# Neural-network predictions for possibly hypothetical materials (not simulated directly)

interface of ZnₓCd₁₋ₓSe (x = 0.6875) with AlₓGa₁₋ₓAs (x = 0.6875), (001) orientation, at the in-plane lattice constant of GaAs
functional: ML-HSE06 + SOC
remark: this method failed a lab check
valence band step from Al₀.₆₈₇₅Ga₀.₃₁₂₅As to Zn₀.₆₈₇₅Cd₀.₃₁₂₅Se: -0.49 eV

interface of In₀.₉₃₇₅Al₀.₀₆₂₅As₀.₈₇₅Sb₀.₁₂₅ with AlₓGa₁₋ₓSb (x = 0.75), (001) orientation, at the in-plane lattice constant of InAs₀.₆₂₅P₀.₃₇₅
functional: ML-HSE06 + SOC
remark: this method failed a lab check
valence band step from Al₀.₇₅Ga₀.₂₅Sb to In₀.₉₃₇₅Al₀.₀₆₂₅As₀.₈₇₅Sb₀.₁₂₅: -0.25 eV

interface of CdS₁₋ₓSeₓ (x = 0.0625) with InₓAl₁₋ₓAs (x = 0.25), (001) orientation, at the in-plane lattice constant of Ge
functional: ML-HSE06 + SOC
remark: this method failed a lab check
valence band step from In₀.₂₅Al₀.₇₅As to CdS₀.₉₃₇₅Se₀.₀₆₂₅: -1.07 eV

interface of HgₓCd₁₋ₓS (x = 0.1875) with Hg₀.₂₅Zn₀.₇₅S₀.₁₂₅Se₀.₈₇₅, (001) orientation, at the in-plane lattice constant of InP
functional: ML-HSE06 + SOC
remark: this method failed a lab check
valence band step from Hg₀.₂₅Zn₀.₇₅S₀.₁₂₅Se₀.₈₇₅ to Hg₀.₁₈₇₅Cd₀.₈₁₂₅S: -0.60 eV